Surrogate-model predictions

| crystal | space group | system | method | remark | result |
|---|---|---|---|---|---|
| wurtzite AlN | - | Li substituting for Al paired with an extra, interstitial Cr atom | ML-predicted HSE06 | shallow levels aren't counted | transition level above valence band (0/-1) 3.42 eV |
| LiTaO3 | R3c | 0 state of S_O–V_O pair, rhombohedral | ML-estimated HSE06 | - | migration barrier 3.58 eV |
| diamond cubic Si | Fd-3m | Ag on Si's site next to As on Si's site | estimated HSE06 | shallow levels aren't counted | location of ε(+1/0) above the valence band edge 0.32 eV |
| 4H-SiC | - | nearest-neighbour pair of F on the C sublattice and substitutional Zn on the C site | estimated HSE06 | - | binding energy (positive if they attract) (F_C(+1) + Zn_C(-2) → F_C–Zn_C(-1)) 2.17 eV |
| ZnSe | F-43m | W hopping via vacancies, zinc-blende, on Zn's site, paired with a vacancy of Zn, charge -2 | estimated r2SCAN | - | migration barrier 1.74 eV |
| β-Ga2O3 | C2/m | Zr_Ga substitution next to Zr in place of one Ga atom | ML-HSE06 | - | neutral complex dissociation energy -0.31 eV |
| InGaZnO4 | P2/m | substitutional Cd on the Zn site adjacent to a single Ga atom replacing Zn, an ordered alloy | ML-HSE06 | - | binding energy (positive if they attract) (Cd_Zn(0) + Ga_Zn(+1) → Cd_Zn–Ga_Zn(+1)) 0.06 eV |
| α-GaN | - | S on the N sublattice with one O atom in an interstitial position as its nearest neighbour | estimated HSE06 | - | binding energy (positive if they attract) (S_N(+1) + O_i(-2) → S_N–O_i(-1)) 1.19 eV |
| α-quartz SiO2 | - | first-neighbour pair formed by the K-on-Si substitution and the V_Si defect | estimated HSE06 | - | energy lowering upon pairing, K_Si(-3) + v_Si(-1) → K_Si–v_Si(-4) 2.28 eV |
| monoclinic HfO2 | P21/c | interstitial Cu atom in the first coordination shell of the O vacancy | ML-estimated HSE06 | shallow levels aren't counted | -2/-3 transition level relative to the CBM (downward) 0.1 eV |
| α-BeO | - | complex of a lithium atom at an interstitial site and a nickel interstitial | ML-estimated HSE06 | shallow levels aren't counted | +1/0 level relative to the VBM 7.31 eV |
| In0.5Ga0.5As, with In and Ga in alternate (001) planes (the real alloy is mostly random) | - | Sr at a site normally held by Ga adjacent to Be substituting for Ga | ML-predicted HSE06 | - | pair binding energy at total charge -1 0.34 eV |
| hexagonal BN | - | Sn-on-B substitution and Ni on the B sublattice on neighbouring sites | estimated HSE06 | shallow levels aren't counted | ε(+1/0) above the valence band maximum 1.22 eV |
| α-Ge | - | one Mn atom in an interstitial position and Ga occupying one Ge site side by side | surrogate HSE06 | - | binding energy (positive if they attract) (Fermi level at the valence band's top) 0.83 eV |
| monoclinic ZrO2 | P21/c | extra, interstitial Ni atom beside a Nb atom occupying a Zr site | ML-predicted HSE06 | - | binding energy (positive if they attract) (between neutral defects) 0.38 eV |
| wurtzite ZnO | - | As at a site normally held by O and Li at a site normally held by Zn on neighbouring sites | ML-estimated HSE06 | shallow levels aren't counted | 0/-1 thermodynamic level (from VBM) 1.68 eV |
| zinc-blende CdTe | - | K on Cd moving with a neighbouring V_Cd carrying total charge -3 | surrogate r2SCAN | - | activation energy for migration 1.53 eV |
| α-Al2O3 | R-3c | complex of Ca replacing an Al atom and interstitial O | surrogate HSE06 | - | binding energy for Ca_Al(-1) + O_i(-2) → Ca_Al–O_i(-3) -0.12 eV |
| zircon, ZrSiO4 | - | complex of In in place of one Si atom and Mg substituting for Si | estimated HSE06 | - | binding energy associated with In_Si(-1) + Mg_Si(-2) → In_Si–Mg_Si(-3) -0.68 eV |
| beta-Si3N4 | P63/m | substitutional Nb on the Si sublattice beside a C atom occupying a Si site | ML-predicted HSE06 | - | defect-pair binding energy for C_Si(-4) + Nb_Si(-1) → C_Si–Nb_Si(-5) 0.67 eV |
| diamond (C) | - | complex of Si substituting for C and a C_i interstitial | surrogate HSE06 | shallow levels aren't counted | energy of the +1/0 transition above the valence band top 1.18 eV |
| zinc-blende GaAs | - | Sr on the Ga sublattice and one In atom in place of a host Ga atom on neighbouring sites | ML-predicted HSE06 | - | binding energy (positive if they attract) (Fermi level at the valence band's top) 0.02 eV |
| bulk 2H-WS2 | - | P on S's site next to Zn on W's site | estimated HSE06 | shallow levels aren't counted | energy of the -1/-2 transition above the valence band top 1.04 eV |
| A-type La2O3 | - | nearest-neighbor pair of a Sr atom occupying a La site and Ca at a La site | ML-HSE06 | - | binding energy (positive if they attract) (Ca_La(-1) + Sr_La(-1) → Ca_La–Sr_La(-2)) -0.05 eV |
| SiGe, ordered as zinc blende (the real alloy is random) | - | S occupying one Ge site next to a single Pd atom replacing Ge | ML-estimated HSE06 | shallow levels aren't counted | (0/-1) level measured from the valence band maximum 1.02 eV |
| Sc2O3 | Ia-3 | Fe_Sc-V_Sc pair carrying total charge -3, bixbyite | ML-predicted HSE06 | - | hopping barrier for long-range diffusion 2.28 eV |
| orthorhombic Si2N2O | - | H interstitial and C occupying one Si site side by side | ML-HSE06 | - | energy gain upon C_Si(0) + H_i(+1) → C_Si–H_i(+1) 1.04 eV |
| HfSiO4 | I41/amd | first-neighbour pair formed by a single P atom replacing Si and a single Mo atom replacing Hf | surrogate HSE06 | - | binding energy of the pair in charge state -2 0.5 eV |
| Hf0.5Zr0.5O2 in hafnia's polar orthorhombic form, with Hf and Zr in alternate (001) planes | - | Be at an interstitial site paired with interstitial O at nearest-neighbour distance | estimated HSE06 | - | binding energy, neutral complex from neutral partners 5.35 eV |